Predictions of a model fitted to DFT for real and hypothetical materials (not calculations):

crystalline Ru3Ir on amorphous HfSiO4 with 4.5 O/nm² between them was studied in ML-r²SCAN (remark: a learned potential made the glass; this method failed a lab check), where its effective work function equals 5.62 eV.

the interface between largely disordered AlBa and a-Al$_{2}$O$_{3}$ was studied in ML-r²SCAN (remark: a learned potential made the glass; this method failed a lab check), where its effective work function equals 3.14 eV.

the interface between crystalline ScMoN$_{2}$ and a-ZrO$_{2}$ was studied in ML-r²SCAN (remark: a learned potential made the glass; this method failed a lab check), where its effective work function equals 3.65 eV.

Within ML-r²SCAN, the interface between crystalline AlTa and a-SiO$_{2}$ (remark: a learned potential made the glass; this method failed a lab check) is found to have an effective work function of 3.98 eV.